These calculated values have been blurred a little, so none is exact

formula; system; theory; remark; result
zinc-blende ZnS; Ag_Zn-V_Zn pair; approximate HSE06; "the host may rearrange around Ag_Zn–v_Zn(0); Ag_Zn–v_Zn can rearrange into a lower defect"; ε(0/-1) − E_V 0.26 eV
wurtzite AlN; complex of the V_Al defect and Mg on the Al sublattice at nearest-neighbour separation; approximate HSE06; "Mg_Al–v_Al can rearrange into a lower defect; v_Al can rearrange into a lower defect"; neutral complex dissociation energy 0.89 eV